Neural-network predictions for possibly hypothetical materials (not first-principles results)

Formula, Symmetry, Case, Method, Remark, Result
TlNbS3, #14, -, ML-evGW0, -, predicted band gap 1.47 eV
TiAl3/GaN(10-10) Schottky junction, -, -, ML-r²SCAN with HSE06 band edges, this method failed a lab check, electron barrier 0.61 eV
KCsO, #12, -, ML-r²SCAN+rVV10, -, mean electron mass 0.42 m_e
Nd7Cd21Ge2BP22, #12, P vacancy (V_P), ML-r²SCAN+rVV10 with HSE06 band edges, further charges may be stable; 4f levels left out, transition level above valence band (+1/0) 0.59 eV
(10-14) Co8NiPt16Rh7 surface, #166, -, ML-r2SCAN, -, surface energy 2.17 J/m2
Cs2In2SiP4, Ibam, -, ML-r²SCAN+rVV10, -, hole mass 1.03 m_e
YAl0.5In0.5O3/CaGeO3 on LaAl0.75In0.25O3(001), -, -, an ML model of a dielectric-dependent hybrid + spin-orbit coupling, this method failed a lab check, electron barrier from the first layer into the second -2.50 eV
zincblende magnesium telluride, -, vanadium on the Mg site, ML-HSE06, further charges may be stable, transition level above valence band (+1/0) 1.09 eV